# Properties predicted by machine learning for possibly hypothetical materials

Crystal  Space group  Method  Bulk modulus [GPa]
Y2AgHg  P21/m  ML-r²SCAN  69